Estimates for ideal, clean interfaces

surrogate r2SCAN+rVV10 predicts that Ti₆Ge₅ (010) grown on Nb₃Pt (100) has an ideal work of separation of 3.8 J/m².
surrogate r2SCAN+rVV10 predicts that SrSn (010) grown on AlGaN₂ (010) [wurtzite (10-10)] (remark: this method failed a lab check: work of separation) has an ideal work of separation of 1.6 J/m².
surrogate r2SCAN+rVV10 predicts that tetragonal MoO₂ (001) grown on Os (0001) has an ideal work of separation of 2.3 J/m².
surrogate r2SCAN+rVV10 predicts that YGe₃ (010) grown on MoN (101̄0) has an ideal work of separation of 2.6 J/m².
surrogate r2SCAN+rVV10 predicts that the Li (110)/V-terminated V₃Si (111) interface (remark: this method has passed no lab check, and failed one on pairs that react) has an ideal work of separation of 2.1 J/m².
surrogate r2SCAN+rVV10 predicts that the Pb (001)/Nb₂C (0001) interface (remark: this method has passed no lab check, and failed one on pairs that react) has an ideal work of separation of 2.6 J/m².
surrogate r2SCAN+rVV10 gives HfTe₂ (0001) grown on Y₂Si₂O₇ (110) (remark: this method failed a lab check: work of separation) an ideal work of separation of 0.4 J/m².
surrogate r2SCAN+rVV10 predicts that cubic HfO₂ (110) grown on Cu₃TaTe₄ (110) has an ideal work of separation of 0.8 J/m².